Surrogate-model predictions

estimated HSE06 gives a substitutional N impurity at the O site adjacent to a substitutional N impurity at the O site in monoclinic hafnium(IV) oxide an E_bind (positive means attraction) for (N_O-N_O)³⁺ from N_O⁺ + N_O²⁺ of 3.45 eV.
ML-HSE06 predicts that a substitutional Pd atom adjacent to a substitutional Sn atom in elemental silicon has an E_bind (positive means attraction) for n-type limit, EF = Ec of 0.13 eV.
ML-predicted HSE06 gives a substitutional S impurity at the C site adjacent to a Cu interstitial in 4H-carborundum an E_bind (positive means attraction) for (S_C-Cuᵢ)⁰ from S_C⁺ + Cuᵢ⁻ of 1.17 eV.